{"compound": "crystalline IrNi on amorphous SiO2", "method": "ML-r²SCAN", "remark": "a learned potential made the glass", "unrelaxed work of separation [J/m^2]": 0.61}
{"compound": "trigonal Rb2PtC2(11-20) grown on cubic NaBr(110)", "method": "ML-r²SCAN+rVV10", "remark": "this method failed a lab check", "work per unit area to separate the interface into two free surfaces [J/m^2]": 0.45}
{"compound": "CaO3Sn", "space_group": "Pm-3m", "system": "O-site vacancy", "method": "ML-HSE", "remark": "further charges may be stable", "E(+1/0) - E_VBM [eV]": 2.85}
{"compound": "amorphous Ta77N10Lu8Al5 oxide", "method": "ML-r²SCAN+rVV10", "remark": "a learned potential made the glass", "mass per unit volume [g/cc]": 7.21}